Estimated by a model fitted to DFT

1. SiC [F-43m], Cr on Si moving with a neighbouring V_Si, q = +1, 3C: estimated HSE06 kinetic barrier to long-range diffusion 6.27 eV
2. β-Ga2O3, Cd_Ga-Zr_Ga complex: estimated HSE06 charge-neutral pair binding energy 3.8 eV
3. bixbyite Y2O3, Cl_O-Ga_O complex: ML-estimated HSE06 binding energy (positive if they attract) (between neutral defects) 2.41 eV
4. monoclinic HfO2, first-neighbour pair formed by a single La atom replacing Hf and an interstitial N atom: ML-HSE06 binding energy of the complex formed via La_Hf(-1) + N_i(+1) → La_Hf–N_i(0) 0.78 eV
5. germanium, Be atom occupying a Ge site paired with Be substituting for Ge: estimated HSE06 complex binding energy for total charge -1 -0.5 eV
6. zinc-blende GaAs [F-43m], Fe on Ga's site next to Mg on Ga's site: ML-HSE06 complex binding energy for total charge -2 -0.27 eV
7. zinc-blende ZnTe, Te atom at an interstitial site beside Ga on the Zn site: ML-HSE06 (remark: shallow levels aren't counted) E_C − ε(+1/-1) 0.33 eV
8. monoclinic ZrO2, Ba replacing a Zr atom next to a Cl_O substitution: ML-estimated HSE06 binding energy (positive if they attract) (Ba_Zr(-2) + Cl_O(+1) → Ba_Zr–Cl_O(-1)) 1.1 eV
9. rock-salt MgO, interstitial C atom with Ga at a site normally held by Mg as its nearest neighbour: ML-HSE06 binding energy of the complex formed via Ga_Mg(+1) + C_i(-1) → Ga_Mg–C_i(0) 1.19 eV
10. wurtzite GaN, Ta substituting for Ga paired with one H atom in an interstitial position at nearest-neighbour distance: surrogate HSE06 binding energy (positive if they attract) (Ta_Ga(+2) + H_i(+1) → Ta_Ga–H_i(+3)) -0.74 eV
11. InGaZnO4 [P2/m], sulfur substituting for oxygen beside sodium at a zinc site, an ordered alloy: ML-predicted HSE06 binding energy of the neutral pair 1.1 eV
12. tetragonal GeO2, complex of a Mg_Ge substitution and interstitial N: ML-predicted HSE06 charge-conserving binding energy for Mg_Ge(0) + N_i(+3) → Mg_Ge–N_i(+3) 2.14 eV
13. bixbyite In2O3 [Ia-3], nearest-neighbor pair of a N_i interstitial and I substituting for O: ML-estimated HSE06 (remark: shallow levels aren't counted) location of ε(+3/+2) above the valence band edge 0.7 eV
14. α-quartz SiO2, nearest-neighbour pair of a single O interstitial and Be at an interstitial site: ML-predicted HSE06 binding energy (positive if they attract) (Be_i(+2) + O_i(-2) → Be_i–O_i(0)) 4.58 eV
15. zinc-blende InP, 1NN complex of Si at a site normally held by In with the As-on-In substitution: ML-predicted HSE06 (remark: shallow levels aren't counted) ε(+2/+1) measured down from the conduction band edge 0.81 eV
16. wurtzite AlN [P63mc], Lu on Al's site next to interstitial vanadium (V, which isn't a vacancy): ML-predicted HSE06 hybrid DFT (remark: shallow levels aren't counted) (3+/2+) level relative to the valence band maximum 1.48 eV
17. BAs [F-43m], migration of interstitial Mn, zinc-blende, charge +1: ML-r2SCAN activation energy for migration 1.32 eV
18. α-Al2O3 [R-3c], F-on-O substitution and one Cl atom in an interstitial position side by side: ML-predicted HSE06 (remark: shallow levels aren't counted) thermodynamic charge transition level (+1/0) from the valence band 3.75 eV
19. zincite (ZnO), complex of carbon substituting for oxygen and a Si_O substitution: surrogate HSE06 binding energy (positive if they attract) (C_O(+1) + Si_O(+2) → C_O–Si_O(+3)) 2.56 eV
20. wurtzite BeO [P63mc], Ti_Be-Fe_i pair: estimated HSE06 energy gain upon Ti_Be(-2) + Fe_i(-2) → Ti_Be–Fe_i(-4) 0.86 eV
21. rhombohedral LaAlO3, -1 state of the H interstitial: ML-predicted r2SCAN migration barrier 1.09 eV
22. silicon, interstitial Cl next to interstitial Cu: ML-HSE06 (remark: shallow levels aren't counted) location of ε(+1/0) above the valence band edge 0.7 eV
23. In0.5Ga0.5As, with In and Ga in alternate (001) planes (the real alloy is mostly random), interstitial Ru carrying total charge +2: ML-estimated r2SCAN kinetic barrier to long-range diffusion 0.88 eV
24. ZrSiO4 [I41/amd], interstitial Fe and Zn substituting for Si on neighbouring sites: ML-predicted HSE06 (remark: shallow levels aren't counted) transition level above valence band (0/-1) 3.48 eV
25. zircon-type HfSiO4, O monovacancy immediately neighbouring the W-on-Si substitution: ML-predicted HSE06 (remark: shallow levels aren't counted) -2/-3 level, VBM-referenced 6.48 eV
26. diamond, interstitial O atom as a nearest neighbour of one Pt atom in place of a host C atom: ML-HSE06 binding energy (positive if they attract) (Pt_C(+2) + O_i(0) → Pt_C–O_i(+2)) 2.31 eV
27. 2H-MoS2 [P63/mmc], complex of Hf occupying one Mo site and P substituting for S at nearest-neighbour separation: estimated HSE06 (remark: shallow levels aren't counted) transition level above valence band (-1/-2) 0.76 eV
28. zinc-blende GaSb, Nb_Ga-C_i pair: estimated HSE06 fixed-charge binding energy (q = -2) 0.42 eV
29. B3 AlAs, interstitial H and an interstitial Ni atom side by side: ML-HSE06 binding energy with pair and constituents neutral 1.05 eV
30. HfZrO4 [Pc], hafnium on the oxygen site next to a Mn_Zr substitution, an ordered alloy: ML-predicted HSE06 binding energy of the +2 complex 3.49 eV
31. rutile SnO2 [P42/mnm], P_Sn substitution beside a Cu atom occupying a Sn site: estimated HSE06 binding energy for Cu_Sn(-1) + P_Sn(+1) → Cu_Sn–P_Sn(0) 1.09 eV
32. Y3Al5O12 [Ia-3d], Cr migration by the interstitial mechanism, garnet, charge 0: surrogate r2SCAN energy barrier for diffusion (excluding formation) 0.67 eV